Predictions of a model fitted to DFT for possibly hypothetical materials (not simulated directly):

ML-r2SCAN+rVV10 predicts that a-La₀.₆₄Al₀.₃₁W₀.₀₅O₁.₅₇₅ (remark: a learned potential made the glass) has a formation energy of -3.52 eV/atom.
ML-r2SCAN+rVV10 gives amorphous Mg39Si36B13Al12 oxide (remark: a learned potential made the glass) a formation energy of -2.96 eV/atom.
ML-r2SCAN+rVV10 gives a-Ta₀.₅Al₀.₃₁Ti₀.₁₅Ge₀.₀₄O₂.₀₉₅ (remark: a learned potential made the glass) a formation energy of -3.06 eV/atom.
ML-r2SCAN+rVV10 predicts that amorphous Si88Al12 oxynitride with 51% N (remark: a learned potential made the glass) has a formation energy of -1.92 eV/atom.
ML-r2SCAN+rVV10 gives a-SiBAlOxNy (Si:B:Al = 62:27:11, O:N = 65:35) (remark: a learned potential made the glass) a formation energy of -2.14 eV/atom.
ML-r2SCAN+rVV10 gives amorphous hafnium titanium aluminum zirconium oxide (Ti/(Hf+Ti+Al+Zr) = 0.19, Al/(Hf+Ti+Al+Zr) = 0.14, Zr/(Hf+Ti+Al+Zr) = 0.13) (remark: a learned potential made the glass) a formation energy of -3.58 eV/atom.
ML-r2SCAN gives amorphous Ca₀.₆₇Zr₀.₂₁Mg₀.₀₇B₀.₀₅ alloy (remark: a learned potential made the glass) a formation energy of 0.13 eV/atom.
ML-r2SCAN predicts that amorphous Zr₀.₅₉Co₀.₃₆Ni₀.₀₅ alloy (remark: a learned potential made the glass) has a formation energy of -0.09 eV/atom.
ML-r2SCAN+rVV10 predicts that amorphous Bi71N29 at 2.448 g/cm³ (remark: a learned potential made the glass) has a formation energy of 0.16 eV/atom.
ML-r2SCAN+rVV10 gives a-Ge–As–Te–Se (30 at.% Ge, 50 at.% As, 10 at.% Te and 10 at.% Se) (remark: a learned potential made the glass) a formation energy of 0.06 eV/atom.
ML-r2SCAN+rVV10 predicts that a-Ir₀.₃₉P₀.₆₁ (3.021 g/cm3) (remark: a learned potential made the glass) has a formation energy of -0.33 eV/atom.
ML-r2SCAN+rVV10 gives a-BaAlOxNy (Ba:Al = 62:38, O:N = 73:27) (remark: a learned potential made the glass) a formation energy of -2.48 eV/atom.
ML-r2SCAN+rVV10 gives a-Si₀.₈₅Sn₀.₀₈Te₀.₀₇O₂ (remark: a learned potential made the glass) a formation energy of -2.74 eV/atom.
ML-r2SCAN+rVV10 gives a-Nb₀.₃₄Y₀.₃₄Al₀.₃₂O₁.₈₄ (remark: a learned potential made the glass) a formation energy of -3.33 eV/atom.
ML-r2SCAN+rVV10 gives a-Bi₀.₄₄Ti₀.₃₆Zn₀.₂O₁.₅₈ (remark: a learned potential made the glass) a formation energy of -2.19 eV/atom.
ML-r2SCAN+rVV10 predicts that amorphous Hf52Si19Al16Zr13 oxide (remark: a learned potential made the glass) has a formation energy of -3.48 eV/atom.
ML-r2SCAN+rVV10 predicts that a-AlYOxNy (Al:Y = 70:30, O:N = 80:20) (remark: a learned potential made the glass) has a formation energy of -3.00 eV/atom.
ML-r2SCAN+rVV10 gives a-Si-N (10 at.% N, balance Si, 2.312 g/cm3) (remark: a learned potential made the glass) a formation energy of 0.10 eV/atom.
ML-r2SCAN predicts that amorphous Co₀.₆₂Zr₀.₁B₀.₂₈ alloy (remark: a learned potential made the glass) has a formation energy of -0.11 eV/atom.
ML-r2SCAN+rVV10 gives a-Zn₀.₄₄In₀.₂₈Al₀.₁₆Si₀.₁₂O₁.₃₄ (remark: a learned potential made the glass) a formation energy of -2.11 eV/atom.
ML-r2SCAN+rVV10 gives a-In₀.₆₃Zn₀.₂₁Sn₀.₀₈Ga₀.₀₈O₁.₄₃₅ (remark: a learned potential made the glass) a formation energy of -1.75 eV/atom.
ML-r2SCAN+rVV10 gives a-P₀.₃₁C₀.₅₃N₀.₁₆ (3.372 g/cm3) (remark: a learned potential made the glass) a formation energy of 0.25 eV/atom.
ML-r2SCAN+rVV10 gives a-As₀.₁₆Sb₀.₁₇Se₀.₆₇ (remark: a learned potential made the glass) a formation energy of -0.06 eV/atom.
ML-r2SCAN+rVV10 predicts that amorphous Al11Se89 (remark: a learned potential made the glass) has a formation energy of -0.12 eV/atom.